MgMoO4 (P2/c), interstitial Pt by an ML model of the study of a defect (r²SCAN, against HSE06's band edges) (remark: further charges may be stable) → defect formation energy E_f (E_F at midgap, most favorable chemical potentials) 1.88 eV
BaSr₂O₃ (Immm), F(O) by ML-r²SCAN with HSE06 band edges (remark: further charges may be stable) → (1+/0) charge transition level above the VBM 3.95 eV
C₆H₄N₁₀S₂Sr (C2/c) by ML-r²SCAN+rVV10 → predicted band gap 3.39 eV
Ga₀.₉₃₇₅Al₀.₀₆₂₅N/In₀.₃₁₂₅Al₀.₃₁₂₅Ga₀.₃₇₅N heterojunction on a (0001) GaN substrate by ML-HSE06 + SOC (remark: this method failed a lab check) → barrier height for holes going from Al₀.₀₆₂₅Ga₀.₉₃₇₅N to In₀.₃₁₂₅Al₀.₃₁₂₅Ga₀.₃₇₅N -0.19 eV